Estimated by a model fitted to DFT

Li(110) on a N-terminated Ti$_3$AlN(001) substrate | ML-predicted r2SCAN+rVV10 (remark: this method has passed no lab check, and failed one on pairs that react) | work of interfacial separation per unit area 1.62 J/m²
YbSi$_2$(10$\bar{1}$1) [P6/mmm]/MoN(11$\bar{2}$0) [P6$_3$mc] stack | ML-predicted r2SCAN+rVV10 | interface separation energy 2.63 J/m²
HoMg(110) [Pm$\bar{3}$m]/Lu$_2$WO$_6$(001) [P2/c] stack | ML-predicted r2SCAN+rVV10 (remark: this method failed a lab check: work of separation) | interface separation energy 2.79 J/m²
NiCl$_2$(0001) [R$\bar{3}$m]/BaZrO$_3$(100) [Pm$\bar{3}$m] stack | ML-predicted r2SCAN+rVV10 | interface separation energy 0.46 J/m²
PtSi(011) [Pnma]/Ge(111) [Fd$\bar{3}$m] stack | ML-predicted r2SCAN+rVV10 (remark: this method failed a lab check: work of separation) | interface separation energy 2.03 J/m²
CaSO$_4$(001) [Cmcm]/HfO$_2$(101) [P4$_2$/nmc] stack | ML-predicted r2SCAN+rVV10 | interface separation energy 0.9 J/m²
NbN(10$\bar{1}$1) [P$\bar{6}$m2]/Ir$_3$Si$_4$(100) [Pnma] stack | ML-predicted r2SCAN+rVV10 | interface separation energy 3.72 J/m²
RhTe(10$\bar{1}$1) [P6$_3$/mmc]/CuSe$_2$(010) [Pnnm] stack | ML-predicted r2SCAN+rVV10 | interface separation energy 1.21 J/m²
Ca$_2$ZnN$_2$(001) [I4/mmm]/HfZrO$_4$(001) [P2$_1$] [ferroelectric hafnia (100)] stack | ML-predicted r2SCAN+rVV10 | interface separation energy 1.51 J/m²
Al(111) on a rock salt-type TaN(001) substrate | ML-predicted r2SCAN+rVV10 (remark: this method has passed no lab check, and failed one on pairs that react) | work of interfacial separation per unit area 2.08 J/m²
Cmcm YGe(111) on I-4 BAsO4(100) | ML-predicted r2SCAN+rVV10 (remark: this method failed a lab check: work of separation) | interface separation energy 1.68 J/m²
Na(100) [Im$\bar{3}$m]/Ga(111) [Cmce] stack | ML-predicted r2SCAN+rVV10 | interface separation energy 1.18 J/m²